{"formula": "Pb2ScOsO6", "sg": "Ima2", "xc": "ML-r2SCAN", "lattice vibrational free energy at 200 K [meV per atom]": 36.7}
{"formula": "Zn0.9375Mg0.0625S0.9375Te0.0625/GaP0.4375Sb0.5625 heterojunction on a (001) GaAs substrate", "xc": "ML-HSE06 + SOC", "estimated band gap E_g of the first layer [eV]": 2.47}